Output of a DFT surrogate for possibly hypothetical materials (not calculations).

Within ML-r2SCAN+rVV10, Cs2KAs in P63/mmc is found to have a hole mass of 2.4 m_e.
BaAgP in C2/c, monoclinic was studied in ML-r2SCAN+rVV10, where its hole mass equals 0.31 m_e.
Within ML-r2SCAN+rVV10, ZrAs6W2S12 in P-4n2, tetragonal is found to have a hole mass of 2.7 m_e.
C6H7NO2S in Cm, monoclinic was studied in ML-r2SCAN+rVV10, where its hole mass equals 7 m_e.
Within ML-r2SCAN, Rb3NaAg2H6 in P-3m1, trigonal is found to have a hole mass of 1.5 m_e.
CsRbWBr3OF3 in P212121 was studied in ML-r2SCAN+U, where its hole mass equals 7 m_e.
Within ML-r2SCAN+rVV10, C10H15ClN4O2S in P-1 is found to have a hole mass of 11 m_e.
Within ML-r2SCAN+rVV10, C6H3ClF5N in P-1 is found to have a hole mass of 8 m_e.
CeAg2TeO6 in R-3, rhombohedral was studied in ML-r2SCAN, where its hole mass equals 4 m_e.
Within ML-r2SCAN+rVV10, Ra3Sr3Zn2Bi3I3Cl4 in Amm2, orthorhombic is found to have a hole mass of 0.4 m_e.
C10H8MgCl2N2 in Pban, orthorhombic was studied in ML-r2SCAN+rVV10, where its hole mass equals 4 m_e.
YSiP3 in P21/c, monoclinic was studied in ML-r2SCAN, where its hole mass equals 0.8 m_e.
Within ML-r2SCAN+rVV10, Ge7H7NO2 in P21, monoclinic is found to have a hole mass of 1.1 m_e.
TiRuBeSn in F-43m, cubic was studied in ML-r2SCAN, where its hole mass equals 0.7 m_e.
Within ML-r2SCAN+U, MnSb4O6I2 in P212121, orthorhombic is found to have a hole mass of 6 m_e.
Within ML-r2SCAN+rVV10, Ba8SrSb6 in R-3, rhombohedral is found to have a hole mass of 0.5 m_e.
AcIrH4 in C2/c, monoclinic was studied in ML-r2SCAN, where its hole mass equals 1.6 m_e.
Within ML-r2SCAN+U+rVV10, Rb2CuCl4 in Cmce, orthorhombic is found to have a hole mass of 2.0 m_e.
Within ML-r2SCAN+U, Ba9Pu2Np4Cd3O27 in Imm2 is found to have a hole mass of 16 m_e.
Na3P11 in Cm was studied in ML-r2SCAN, where its hole mass equals 1.5 m_e.
Within ML-r2SCAN, InNiGa5O10 in P1, triclinic is found to have a hole mass of 8 m_e.
Within ML-r2SCAN+U, SrCu3(P2O7)2 in P21/c is found to have a hole mass of 11 m_e.
Within ML-r2SCAN+rVV10, CsGaTe2 in I4/mcm is found to have a hole mass of 0.9 m_e.
S10H24Te2GeP2 in C2/c, monoclinic was studied in ML-r2SCAN+rVV10, where its hole mass equals 7 m_e.
Within ML-r2SCAN, LaCuMg2S4 in Cmcm, orthorhombic is found to have a hole mass of 1.1 m_e.
Within ML-r2SCAN, Li5La4Si4O16F in I-4, tetragonal is found to have a hole mass of 9 m_e.
Within ML-r2SCAN+U, Sr2ZnMoO6 in P21/c is found to have a hole mass of 2.0 m_e.
Mg21Al8Zn3N24 in P1 was studied in ML-r2SCAN, where its hole mass equals 4 m_e.
Sr4PtSb2 in I-42d, tetragonal was studied in ML-r2SCAN, where its hole mass equals 0.8 m_e.
Ca4Ta2O9 in Pbcn was studied in ML-r2SCAN, where its hole mass equals 9 m_e.
NiGe6Pt3O16 in P4/nbm was studied in ML-r2SCAN+U, where its hole mass equals 4 m_e.
Within ML-r2SCAN+U, Na3SrAlMoO6 in I41/amd, tetragonal is found to have a hole mass of 6 m_e.